Estimates, from a fitted model

# ML-estimated E_g [electron-volts]; ML-estimated Debye temperature [K]; ML-estimated mean atomic volume [Å³/atom]
Cs2NaSm0.95Gd0.05Cl6 = 6.3 186 32
CsTi0.68W1.32O6 = 3.3 322 15.5
I4/mcm SrTaPO2 = 1.3 375 15.9
Sn2BrCl5 = 3.4 146 29
Al10Zn9Hg2S26 = 3.4 328 19.8
LiBTe4Cl4O12 = 3.4 244 17.1
Lu0.11Pr0.89VO4 = 3.4 387 14.5
EuO5Se2 = 2.7 260 15.2
Li0.5GePb1.45Eu0.3S4 = 1.8 209 24
Cs2.97Na0.03Sb = 1.4 106 48
Yb0.94Dy0.06Bi2IO4 = 2.0 237 18.0
SrFeP2O7 = 3.5 444 12.5
CsYbTe2 (R-3m, no. 166) = 1.7 139 38
Ba2GdIn0.9Ga0.1Te5 = 1.3 166 35
K2ZrCuSe4 = 1.5 191 27
Y3GaTe6 = 0.9 201 32